{"formula": "ScCo₂SiB", "sg": "I4mm", "xc": "ML-r²SCAN", "hyperbolic bandwidth [eV]": 0.00}
{"formula": "Ni₄Al₃Si", "sg": "P3̄m1", "xc": "ML-r²SCAN", "hyperbolic bandwidth [eV]": 0.00}
{"formula": "Cu₃RuS₄", "sg": "I4̄2m", "xc": "ML-r²SCAN", "hyperbolic bandwidth [eV]": 0.00}
{"formula": "Sc₈PtTe₄S₃", "sg": "R3̄m", "xc": "ML-r²SCAN+rVV10", "hyperbolic bandwidth [eV]": 0.00}